Rough figures, taken from calculations and perturbed at random.

Here the segregation energy (from the interior of Si) for P incorporated on Ge or Si sites at the boundary between the Ge layer and the underlying Si(110) (1.59 x 10^14 cm^-2) is given by approximate DFT (r2SCAN) as about 0.0 eV.
What does approximate hybrid DFT (HSE06) give for the energy relative to the main interface site (in place of Si, in the second atomic layer of Si0.5Ge0.5) of the Si0.5Ge0.5/Si(110) heterojunction with B on an interfacial Ge or Si site (1.19 x 10^14 cm^-2) (remark: the alloy is an ordered stand-in)? about -0.05 eV.
Our approximate hybrid DFT (HSE06) estimate of the transition level above valence band (0/-1) for O on N's site next to Si on Al's site in wurtzite AlN (P63mc) is 5.5 eV.
Checked the approximate hybrid DFT (HSE06) metastable transition level below conduction band (+5/+4) for a defect pair of a Zr atom occupying an In lattice site and a C atom occupying an O lattice site in bixbyite In2O3 (remark: the host may rearrange around C_O–Zr_In(+5); C_O–Zr_In(+5) may not be converged) and got 0.07 eV.
The approximate DFT (r2SCAN) result for the energy relative to the main interface site (in place of In, in the third atomic layer of InP) of beryllium substituted for gallium or indium at the interface between In0.5Ga0.5As and the InP(001) substrate (1.43 x 10^14 cm^-2) is 0.12 eV.
Approximate hybrid DFT (HSE06) | Ru interstitial migration in corundum Al2O3 (R-3c, q = +1, unpaired electrons: 1) | migration barrier (within the (0 0 1) plane) | about 2.79 eV
The predicted segregation energy (from the interior of Si0.5Ge0.5) for the Si0.5Ge0.5/Si(110) heterojunction with Al on an interfacial Ge or Si site (1.19 x 10^14 cm^-2) (remark: the alloy is an ordered stand-in), using approximate DFT (r2SCAN), is about 0.1 eV.
For the metastable transition level below conduction band (-2/-3) of a defect pair of a Ga vacancy and a N atom occupying an O lattice site in InGaZnO4 (P2/m, ordered alloy), approximate hybrid DFT (HSE06) yields about 0.21 eV.
With approximate DFT (r2SCAN), the segregation energy (from the interior of Si) for the Si0.75Ge0.25/Si(110) heterojunction with In on an interfacial Ge or Si site (1.19 x 10^14 cm^-2) (remark: the alloy is an ordered stand-in) is -0.13 eV.
System: a defect pair of a N atom occupying an O lattice site and an Al atom occupying a Ga lattice site in InGaZnO4 (P2/m, ordered alloy) (remark: Al_Ga–N_O(+4) has rearranged away from the named sites; Al_Ga–N_O(+4) may not be converged); functional: approximate DFT (r2SCAN); metastable transition level above valence band (+4/+3): 0.67 eV.
Note that the approximate hybrid DFT (HSE06) binding energy (positive if they attract) (Ge_Zr(+1) + Hf_Zr(0) → Ge_Zr–Hf_Zr(+1)) for Ge on Zr's site next to Hf on Zr's site in monoclinic ZrO2 (P21/c) is about 0.0 eV.
Turning to N on O's site next to Ti on In's site in bixbyite In2O3 (Ia-3), the approximate hybrid DFT (HSE06) metastable transition level above valence band (+1/0) amounts to about 1.65 eV.
Approximate hybrid DFT (HSE06) valence band offset (GaAs less Ge) for the interface of GaAs on Ge(110): about -0.65 eV.
What does approximate DFT (r2SCAN) give for the upper bound on the migration barrier (within the (0 1 0) plane) of Zr interstitial migration in monoclinic HfO2 (P2_1/c, q = +2)? 2.85 eV.
